# A fitted model's guesses for real and hypothetical materials (not calculations)

crystal; functional; remark; VBO (film relative to the substrate) [eV]
orthorhombic CaSc2O4(100) on top of rhombohedral Sr3P2O8(01-12), lattice match 2; ML-r2SCAN+rVV10 with HSE06 band edges; -; 1.30
cubic PbSe(110) on top of cubic HoAuSn(110); ML-r2SCAN+rVV10 with HSE06 band edges; 4f levels left out; -0.91
F-43m ZnSe(100) on Fm-3m Rb2PtCl6(100); ML-r2SCAN+rVV10 with HSE06 band edges; -; 1.99
cubic RbF(100) on top of hexagonal MoSe2(0001), lattice match 2; ML-r2SCAN+rVV10 with HSE06 band edges; -; -2.35